# A fitted model's guesses for real and hypothetical materials (not simulated directly)

BaxCa1−xZrO3 (x = 0.5)/KNbO3 interface, coherently strained to (001)-oriented KTaO3 | an ML model of a dielectric-dependent hybrid+SOC (remark: this method failed a lab check) | conduction band discontinuity ΔEc (positive if higher in KNbO3) -2.27 eV
KNbO3/SrSnxTi1−xO3 (x = 0.25) interface, coherently strained to (001)-oriented LSAT | an ML model of a dielectric-dependent hybrid+SOC (remark: this method failed a lab check) | conduction band discontinuity ΔEc (positive if higher in SrSn0.25Ti0.75O3) 0.86 eV
SrSnxGe1−xO3 (x = 0.75)/CaTiO3 interface, coherently strained to (001)-oriented KNbO3 | an ML model of a dielectric-dependent hybrid+SOC (remark: this method failed a lab check) | conduction band discontinuity ΔEc (positive if higher in CaTiO3) 0.30 eV
PbTiO3/K0.5Ag0.5NbO3 on K0.5Ag0.5NbO3(001) | an ML model of a dielectric-dependent hybrid+SOC (remark: this method failed a lab check) | conduction band discontinuity ΔEc (positive if higher in K0.5Ag0.5NbO3) -0.43 eV
β-AlGaO3/β-(AlxGa1−x)2O3 (x = 0.375) interface, coherently strained to (010)-oriented β-Al0.75In0.5Ga0.75O3 | an ML model of a dielectric-dependent hybrid+SOC (remark: this method failed a lab check) | conduction band discontinuity ΔEc (positive if higher in β-Al0.75Ga1.25O3) -0.29 eV
β-Al0.5In0.5GaO3/β-Al0.25Ga1.75O3 on β-AlIn0.5Ga0.5O3(−201) | an ML model of a dielectric-dependent hybrid+SOC (remark: this method failed a lab check) | conduction band discontinuity ΔEc (positive if higher in β-Al0.25Ga1.75O3) -0.04 eV
β-Al0.75In0.5Ga0.75O3/β-Al1.25In0.5Ga0.25O3 interface, coherently strained to (010)-oriented β-Al0.25Ga1.75O3 | an ML model of a dielectric-dependent hybrid+SOC (remark: this method failed a lab check) | conduction band discontinuity ΔEc (positive if higher in β-Al1.25In0.5Ga0.25O3) 0.46 eV
β-Al1.25In0.25Ga0.5O3/β-(InxGa1−x)2O3 (x = 0.125) interface, coherently strained to (010)-oriented β-AlIn0.25Ga0.75O3 | an ML model of a dielectric-dependent hybrid+SOC (remark: this method failed a lab check) | conduction band discontinuity ΔEc (positive if higher in β-In0.25Ga1.75O3) -0.99 eV